1. Ca2IrMg2 (Cmc2_1): ML-DFT (r2SCAN) bare plasma frequency ω_pl 3.4 eV